Surrogate-model predictions

| compound | functional | remark | work of separation (WoS) [J/m2] |
|---|---|---|---|
| I41/a SrZnF4(101) on P-3m1 Ag2BaS2(10-11) | surrogate r2SCAN+rVV10 | - | 0.8 |
| monoclinic Pt3Si (110) on orthorhombic SrCaSi (001) | surrogate r2SCAN+rVV10 | this method failed a lab check: work of separation | 2.59 |
| Fd-3m YPt2(111) on Pm-3m YbIn(110) | surrogate r2SCAN+rVV10 | - | 2.91 |
| P42/mnm IrO2(110) on Pnma TiB(001) | surrogate r2SCAN+rVV10 | - | 6.52 |
| orthorhombic CaAg (001) on hexagonal ThNi2 (0001) | surrogate r2SCAN+rVV10 | - | 2.5 |
| cubic NaCl (110) on hexagonal CaIn2P2 (10-10) | surrogate r2SCAN+rVV10 | - | 0.38 |
| cubic Ag (111) on cubic LaH2 (111) | surrogate r2SCAN+rVV10 | - | 1.56 |
| P213 RhSi(111) on P63/mmc Pr(0001) | surrogate r2SCAN+rVV10 | - | 3.78 |
| Fm-3m Co2MnGe(110) on C2/m TaAs2(20-1) | surrogate r2SCAN+rVV10 | - | 2.71 |
| Fm-3m HoTe(100) on P4/nmm AgLaOS(102) | surrogate r2SCAN+rVV10 | this method failed a lab check: work of separation | 0.99 |
| Fm-3m TiN(100) on I-42d MgGeP2(101) | surrogate r2SCAN+rVV10 | this method failed a lab check: work of separation | 0.92 |
| cubic CuAu3 (110) on cubic NiSi2 (110) | surrogate r2SCAN+rVV10 | - | 2.66 |